This document contains no calculations or measurements, only machine-learned estimates of what each named method would give. Some random noise has been added.

Q: What is the ML-HSE06 pairwise binding energy for monolayer MoTe2 with the C-on-Te substitution sitting right next to an adsorbed Mo atom (remark: all defects neutral)? A: about 0.7 eV.
Turning to an adsorbed Ta atom next to the Fe adatom in monolayer WS2, the ML-HSE06 neutral binding energy (referenced to the two isolated neutral defects, positive if pairing is favoured) amounts to 2.6 eV.
Here the pairing energy (isolated neutral defects minus neutral pair, positive if bound) for interstitial N in the first coordination shell of O occupying one S site in WS2 (P63/mmc) is given by ML-HSE06 as -0.09 eV.
For reference, the ML-HSE06 binding energy (drop in energy from two distant neutral defects to one neutral pair) for a complex of Al substituting for W and the Ti_W substitutional defect at nearest-neighbour separation in monolayer WSe2 is 1.2 eV.
At the ML-HSE06 level, the pair binding energy for an extra H atom on the monolayer with substitutional Te on the Se site as its nearest neighbour in monolayer MoSe2 (remark: all defects neutral) is 0.9 eV.
Applied to the nearest-neighbour configuration of Y occupying one Zn site and an extra Al atom between lattice sites in zinc-blende ZnS, ML-HSE06 gives the pairing energy (isolated neutral defects minus neutral pair, positive if bound) as 0.39 eV.
This section concerns Ag on the Ge sublattice directly beside the C_O substitutional defect in GeO2 (P3121) (remark: all defects neutral), whose binding energy in ML-HSE06 is 1.9 eV.
Within ML-HSE06, the defect-pair binding energy (all species neutral, positive for attraction) for the nearest-neighbour pair of one Ba atom in place of a host Mg atom and a single C atom replacing O in MgO (Fm-3m) comes to 0.87 eV.
ML-HSE06 predicts the pair binding energy (neutral charge states, negative if unbound) for the first-neighbour pair formed by an extra Sc atom between lattice sites and one F atom in an interstitial position in cubic BN to be 5.92 eV.
Here the binding energy (neutral pair relative to its separate neutral parts, positive if bound) for one C atom in place of a host S atom in the first coordination shell of Au substituting for W in monolayer WS2 is given by ML-HSE06 as 1.6 eV.
With ML-HSE06, the pair binding energy (neutral charge states, negative if unbound) for H at a site normally held by S and Sc at an interstitial site in adjacent positions in the WS2 (P63/mmc) lattice is 1.5 eV.
For the complex binding energy (sum of the two neutral formation energies minus that of the neutral pair) for C with the Mg_C substitutional defect sitting right next to Al at an interstitial site, the ML-HSE06 value is 7.84 eV.
For B substituting for Sn immediately neighbouring Cl on the O sublattice in litharge-type SnO (remark: all defects neutral), ML-HSE06 gives the binding energy as -0.7 eV.
[ML-HSE06] The neutral-pair binding energy (positive when the pair is more stable than its separate neutral parts) for the 1NN complex of a single Ga vacancy with W on the Zn sublattice in crystalline InGaZnO4, with Ga and Zn ordered in rows is 5.6 eV.
According to ML-HSE06, the binding energy (separated minus paired, all defects neutral) for a defect pair in bixbyite Y2O3 with a single Mo interstitial next to a single C atom replacing O equals 5.9 eV.
The predicted binding energy (drop in energy from two distant neutral defects to one neutral pair) for the nearest-neighbour configuration of a single H interstitial and S at a site normally held by N in β-Si3N4, using ML-HSE06, is 0.8 eV.
